Estimates from a network trained on simulations for real and hypothetical materials (not first-principles results):

monolayer WS2 on PtTe2; ML-r2SCAN+rVV10; unrelaxed work of separation W_sep: 0.27 J/m2